At the ML-r²SCAN level, Y5AlFe5 (#63) shows a formation energy of 0.00 eV/atom.